MoSiO5 (space group No. 15) / ML-HSE (remark: without LO-TO splitting) / ω_max(Γ) 1108 cm^-1
CaMgS2 (space group No. 148) / ML-r²SCAN (remark: without LO-TO splitting) / ω_max(Γ) 333 cm^-1
Ca2PoF2 (space group No. 139) / ML-r2SCAN+rVV10 / electron band mass 1.22 m_e
a-Ba–Pb–Bi–O (24.3 at.% Ba, 13.8 at.% Pb, 9.5 at.% Bi and 52.4 at.% O) / ML-r²SCAN (remark: a learned potential made the glass) / low-frequency dielectric constant 15.4